Task: estimate the ML-r²SCAN+rVV10 result for C₁₆H₄₀Ga₂N₂Se₆ (space group #2).
Answer: m_e* 1.43 m0

Q: What does ML-r²SCAN+rVV10 with HSE06 band edges give for Ca₃AsN(110) [Pnma] on a CsCl(110) [Pm-3m] substrate?
A: The hole barrier from Ca₃AsN into CsCl is 4.89 eV.

Q: What does ML-HSE06 give for Ca₂Hf₅Mn₉Si₁₈O₆ (space group #38)?
A: The estimated E_gap is 0.00 eV.

Q: What does ML-r²SCAN+rVV10 give for NaGdBr4 (space group P-62m) (remark: without LO-TO splitting)?
A: The top zone-centre optical mode is 191 cm⁻¹.

Q: What does ML-r²SCAN+rVV10 with HSE06 band edges give for F-43m CdS(110) on I-42d CuInSe2(101)?
A: The hole barrier from CdS into CuInSe₂ is -1.07 eV.

Q: What does ML-r²SCAN give for Sm₂SiO₅ (space group #14)?
A: The α_V/3 at 300 K is 6.9 ppm/K.

Q: What does ML-r²SCAN+rVV10 give for Ta₂PdSe₂S₄ (space group #12)?
A: The ħω_p is 1.76 eV.

Task: estimate the ML-r²SCAN result for VIr2Be15 (space group P3m1).
Answer: bulk modulus K 167 GPa

Task: estimate the ML-HSE06 result for CaSm₄CdPdPtO₁₂ (space group #2) (remark: 4f levels left out).
Answer: estimated E_gap 2.97 eV

Task: estimate the ML-r²SCAN+rVV10 result for BeSiAsP (space group #24).
Answer: estimated E_gap 1.15 eV

Q: What does ML-r²SCAN give for GaAl₄ (space group #166)?
A: The formation enthalpy is 0.06 eV per atom.

Q: What does ML-HSE06+SOC give for GaAs/MgS0.9375Se0.0625 on GaAs(001) (remark: this method failed a lab check)?
A: The hole barrier from GaAs into MgS₀.₉₃₇₅Se₀.₀₆₂₅ is 2.41 eV.

Task: estimate the ML-r²SCAN with HSE06 band edges result for the hydrogen interstitial in Ga₃AlO₆ (space group #2) (at the chemical potential limit most favorable to the defect) (remark: further charges may be stable).
Answer: formation energy ΔE_f with the Fermi level at the center of the bandgap 0.35 eV

Q: What does ML-HSE06 give for a chromium substitutional on arsenic in As₂Te₃ (space group #12) (remark: further charges may be stable)?
A: The (+/0) thermodynamic transition level above the valence band edge is 0.01 eV.

Q: What does ML-GW (G0W0@r²SCAN) give for Y₄LuTi₄CdNO₁₅ (space group #131)?
A: The estimated E_gap is 3.14 eV.

Task: estimate the ML-r²SCAN result for RbGa7 (space group R-3m).
Answer: bulk modulus K 43.4 GPa

Q: What does ML-r²SCAN give for a (110) slab of TiAs2-type HfSb₂?
A: The γ_surf is 0.84 J m-2.

Task: estimate the ML-r²SCAN with HSE06 band edges result for an aluminum substitutional on hafnium in BaHfSi₃O₉ (space group #188) (remark: further charges may be stable).
Answer: (0/-) thermodynamic transition level above the valence band edge 1.81 eV

Task: estimate the ML model of a dielectric-dependent hybrid+SOC result for BaZr0.5Sn0.5O3/LaScO3 on KTaO3(001) (remark: this method failed a lab check).
Answer: hole barrier from BaZr₀.₅Sn₀.₅O₃ into LaScO₃ -0.58 eV

Q: What does ML-r²SCAN+D4 give for Ag3CuTa8F48 (space group P-1)?
A: The formation enthalpy is -3.10 eV per atom.

Task: estimate the ML-r²SCAN with HSE06 band edges result for a carbon substitutional on arsenic in clinosafflorite (CoAs₂) (at the chemical potential limit most favorable to the defect) (remark: further charges may be stable).
Answer: formation energy ΔE_f with the Fermi level at the center of the bandgap 3.46 eV

Q: What does ML-DD-RSH-CAM with spin-orbit coupling give for AlTeI (space group #58)?
A: The estimated E_gap is 3.47 eV.

Q: What does ML-r²SCAN give for Ti₇Si₄Bi₁₃ (space group #166)?
A: The estimated E_gap is 0.00 eV.

Task: estimate the ML-r²SCAN with HSE06 band edges result for O on P's site in Sr3P14 (space group P21/c) (remark: further charges may be stable).
Answer: (0/-) thermodynamic transition level above the valence band edge 1.64 eV